Estimates, from a fitted model

Columns: ML-estimated highest zone-centre phonon frequency [meV]; ML-estimated shear modulus [GPa]; ML-estimated incompressibility [GPa]; ML-estimated melting point T_m [K]; ML-estimated Debye temperature [K]
BaPC2 is 218 17.1 38.0 1300 233
Pbca AlAs2I9 is 40.7 5.4 8.9 410 108
GdPt2Ge2 is 30.6 32.9 140 1700 201
I4/mmm Sr2Mn2OS2F2 is 56.0 37.6 67 1600 305
CrCdO2 is 71.0 52 133 1900 383
FeP3S9 is 74.9 12.3 19.5 790 236
V2ScSbCoO9 is 109 59 132 1600 493
BTe is 129 27.9 37.9 1200 257
TbHg2 is 16.3 32.5 72 1400 185
Ba3CaV2O9 is 111 42.5 80 1900 378
FePb2W2Br2O14 is 113 25.8 60 970 244
TeRu3O8 is 96.1 67 161 1400 436
Sm3IrO7 is 86.6 67 154 2000 387
K2LiSc0.98Cr0.02F6 is 65.8 29.6 47.8 1200 431
Zr4Y16Pt3 is 22.9 25.3 57 1400 215
KAuO5 is 119 12.0 24.9 640 205
(NH4)2RbCrF6 is 302 13.4 23.9 630 342
Na2PdGe2 is 39.0 19.1 38.2 930 252
molybdenum triselenide (Pnma) is 44.3 19.9 34.1 1100 204
ZnGaBIrO6 is 133 62 190 1400 446
CuC2S4 is 165 7.7 15.9 560 208
RbNi is 38.5 5.2 13.4 670 121
NdSbO3 is 82.2 36.1 80 1500 302
Sb2IrF14 is 93.3 11.9 19.2 510 213
SnICl is 27.2 9.7 21.5 540 137
La0.8Ce0.2Ni5.86 is 37.3 60 137 1600 356
BClO is 198 8.2 10.4 380 243
K2PdB2 is 148 17.1 32.0 1100 260
TiFeBi0.7Nd0.3PbO6 is 89.2 50 106 1400 339
Sc2Sb3N7 is 105 54 96 1300 409
AgSbSn2 is 16.1 22.8 54 640 191
Cs2KMnAl6N6 is 100 57 98 1700 445